Surrogate-model predictions

## monoclinic HfO2 in P21/c, Y on Hf's site next to a vacancy of Hf
surrogate hybrid DFT (HSE06) results
complex binding energy (positive if bound) for (Y_Hf–V_Hf) (q = -5) formed from Y_Hf (q = -1) + V_Hf (q = -4): -0.62 eV

## GaN (gallium mononitride), pair made of interstitial Be and interstitial Fe
ML-estimated hybrid DFT (HSE06) results
complex binding energy (positive if bound) for (Be_i–Fe_i) (q = +4) formed from Be_i (q = +2) + Fe_i (q = +2): -1.36 eV